# ML estimates (not first-principles results)

Task: estimate the ML-DFT-r2SCAN result for PPrS₄ [I4₁/acd].
Answer: effective hole mass 2.04 m_0

Task: estimate the ML-DFT-r2SCAN result for erbium zirconium sulfide (Er₂ZrS₅) [Pnma].
Answer: effective hole mass 0.69 m_0

Q: What does ML-DFT-r2SCAN give for Hf12O23 [P1]?
A: The effective hole mass is 4.7 m_0.

Task: estimate the ML-r2SCAN+rVV10 result for Sb₂O₃ (antimony trioxide) [P1̄].
Answer: effective hole mass 1.70 m_0

Q: What does ML-DFT-r2SCAN give for lutetium yttrium titanium oxide (LuY₃Ti₄O₁₄) [R3̄m]?
A: The effective hole mass is 1.59 m_0.

Task: estimate the ML-DFT-r2SCAN result for SrGe2F6 [C2/c].
Answer: effective hole mass 3.4 m_0

Task: estimate the ML-DFT-r2SCAN result for Zn16Si16N31H [P1].
Answer: effective hole mass 2.20 m_0

Q: What does ML-r2SCAN+rVV10 give for strontium thulium selenide (SrTm₂Se₄) [Pnma]?
A: The effective hole mass is 0.69 m_0.

Task: estimate the ML-r2SCAN+rVV10 result for C₁₄H₁₄CuN₄O₆ [P1̄].
Answer: effective hole mass 20.5 m_0

Task: estimate the ML-HSE06 with spin-orbit coupling where it matters, averaged at 300 K, over all directions result for Ag₂BeGeS₄ [I4̄].
Answer: HSE06 mean hole effective mass mh* 1.08 m_0

Task: estimate the ML-r2SCAN+rVV10 result for AlAs₂GeLiS₈ [C2].
Answer: effective hole mass 1.77 m_0

Q: What does ML-r2SCAN+rVV10 give for CdO₆PdSe [P3̄1c]?
A: The effective hole mass is 3.6 m_0.

Q: What does ML-DFT-r2SCAN give for O₅Sr₂Te [C2/c]?
A: The effective hole mass is 3.8 m_0.

Task: estimate the ML-DFT-r2SCAN result for Cr₂In₃Na₄SSe₈ [P2₁].
Answer: effective hole mass 4.0 m_0

Task: estimate the ML-r2SCAN+U result for BiGeMnO₅ [C2/c].
Answer: effective hole mass 3.14 m_0

Q: What does ML-r2SCAN+rVV10 give for Cl₄₈Li₇NaOs₇Tl₁₀ [P3̄1c]?
A: The effective hole mass is 6.6 m_0.

Task: estimate the ML-r2SCAN, averaged at 300 K, over all directions result for MgO₆Sr₂Te [C2/m].
Answer: direction-averaged hole mass 1.93 m_0

Q: What does ML-DFT-r2SCAN give for K₂ReF₈ (potassium octafluororhenate(VI)) [Pnma]?
A: The effective hole mass is 31.5 m_0.

Q: What does ML-r2SCAN+U+rVV10 give for sodium lead chloride (Na₅PbCl₈) [Cmmm]?
A: The effective hole mass is 5.9 m_0.

Q: What does ML-r2SCAN+rVV10 give for H₄Pt₃C₈O₄F₁₀ [R3m]?
A: The effective hole mass is 3.9 m_0.

Q: What does ML-DFT-r2SCAN give for CsO₉S₂V [P2₁2₁2₁]?
A: The effective hole mass is 17.1 m_0.

Q: What does ML-DFT-r2SCAN give for F₇FeGe [P2₁]?
A: The effective hole mass is 12.5 m_0.

Task: estimate the ML-HSE06 with spin-orbit coupling where it matters, averaged at 300 K, over all directions result for calcium aluminum sulfide (CaAl₄S₇) [Pmn2₁].
Answer: HSE06 mean hole effective mass mh* 2.93 m_0

Task: estimate the ML-r2SCAN+rVV10 result for Bi₃RbSi₃ [Pnma].
Answer: effective hole mass 0.56 m_0